Machine-learning estimates, not calculations

formula  symmetry  case  theory  result
SiC  F-43m  Y migration by the interstitial mechanism, 3C, charge +3  estimated r2SCAN  migration barrier 2.91 eV
monoclinic HfO2  -  N_O-Be_i complex  surrogate HSE06  binding energy of the complex (n-type limit, EF = Ec, > 0 is attractive) -0.07 eV